| compound | symmetry | case | method | result |
|---|---|---|---|---|
| CoPaTe₂ | P2₁/c | - | ML-HSE06+D3 | energy advantage of parallel spin alignment over the best alternative arrangement -3 meV per magnetic atom |
| IrK₂Br₂F₄ | I4/mmm | - | ML-r²SCAN | c-axis hole mass mh,c 2.88 mₑ |
| BiLaO₃ | Pnma | at a temperature of 300 K | ML-r2SCAN+rVV10 | heat-capacity-weighted anharmonic phonon linewidth as a percentage of frequency 3.47 |
| Ga₅Ag | Amm2 | - | ML-r²SCAN | reflectance at a wavelength of 650 nm 85.1 % |
| C10H12N2O4Co | P2/c | - | ML-HSE | predicted Eg (direct) 3.82 eV |
| Hf₁₃Si₃N₁₆ | Pm3̄m | - | ML-r²SCAN | total magnetic moment per atom 0.000 μB/atom |
| InSbSe3 | R3m | - | ML-r2SCAN and r2SCAN+rVV10 | below-bandgap Fresnel reflectance 0.338 |
| RaBPS₄ | Pnma | - | ML-r2SCAN and r2SCAN+rVV10 | vibrational part of the static dielectric constant 4.09 |
| MgAl₆GaAt₅Os₂ | Iba2 | - | ML-r2SCAN+rVV10 | cohesive energy of the solid 3.87 eV per atom |
| Al₂ZnRh₄Y | P4/mmm | - | ML-r²SCAN | interband ε2 at 1 eV 28.3 |
| SOF₂(100) surface | P2₁ | - | ML-r²SCAN | predicted band gap at the surface 5.66 eV |
| CaGe3 | Cmcm | - | ML-r²SCAN | interband ε2 at 2 eV 16.1 |
| Y4ZnGa3 | Pmm2 | - | ML-r²SCAN | Young's modulus 104 GPa |
| Zr12Fe6Sb | Im-3 | - | ML-r²SCAN | Young's modulus 100 GPa |
| ZnBa₂SbP | P2₁/m | - | ML-r2SCAN with spin–orbit coupling | conduction-band spin splitting 0.0 meV |
| Cs₂NF₆ | P3̄1m | - | ML-r2SCAN shifted to the HSE06 gap | α_dir(589 nm) 0.1 per μm |